Approximate values from a learned model (not simulated directly):

We ran ML-r²SCAN with HSE06 band edges on the PtIn2/Si(110) interface, with Se segregated at the interface (remark: this method failed a lab check) and found that its barrier height ΦBn is 0.50 eV.

When the Hf3Si2/Ge(110) interface is calculated with ML-r²SCAN with HSE06 band edges (remark: this method failed a lab check), the barrier height ΦBn is 0.50 eV.

When ScAs on ZnO(0001) is calculated with ML-r²SCAN with HSE06 band edges (remark: this method failed a lab check), the barrier height ΦBn is -0.71 eV.

We ran ML-r²SCAN with HSE06 band edges on the ScB2/O-terminated diamond(111) interface (remark: this method failed a lab check) and found that its barrier height ΦBn is 3.66 eV.

We ran ML-r²SCAN with HSE06 band edges on the Ta5B6/4H-SiC(0001) interface (remark: this method failed a lab check) and found that its barrier height ΦBn is 1.06 eV.

We ran ML-r²SCAN with HSE06 band edges on the TaSe/Si(110) interface (remark: this method failed a lab check) and found that its barrier height ΦBn is 0.40 eV.

When the Fe/BeTe(110) interface is calculated with ML-r²SCAN with HSE06 band edges (remark: this method failed a lab check), the barrier height ΦBn is 1.59 eV.

We ran ML-r²SCAN with HSE06 band edges on the HfSi2/InAlAs2(110) interface (remark: this method failed a lab check) and found that its barrier height ΦBn is 0.51 eV.

We ran ML-r²SCAN with HSE06 band edges on the Mo3Si/AlN(000-1) interface (remark: this method failed a lab check) and found that its barrier height ΦBn is 2.36 eV.

We ran ML-r²SCAN with HSE06 band edges on MoNi3 on InGaP2(001) (remark: this method failed a lab check) and found that its barrier height ΦBn is 0.86 eV.

When the V2AlC/GaN(10-10) interface is calculated with ML-r²SCAN with HSE06 band edges (remark: this method failed a lab check), the barrier height ΦBn is 0.73 eV.

When the AuCu3/AlSb(001) interface is calculated with ML-r²SCAN with HSE06 band edges (remark: this method failed a lab check), the barrier height ΦBn is 0.97 eV.